Machine-learning estimates, not calculations

Within surrogate hybrid DFT (HSE06), a P dopant on a Hf site neighboring an interstitial Cr atom in monoclinic HfO2 (space group P21/c) is found to have a pairing energy (Fermi level at the host's own trapped hole's level, positive means attraction) of 0.41 eV.

Within ML-predicted hybrid DFT (HSE06), a Mg dopant on a Zr site neighboring a Mo dopant on a Zr site in monoclinic ZrO2 (remark: shallow levels aren't counted) is found to have a (0/-1) thermodynamic transition level above the valence band edge of 3.18 eV.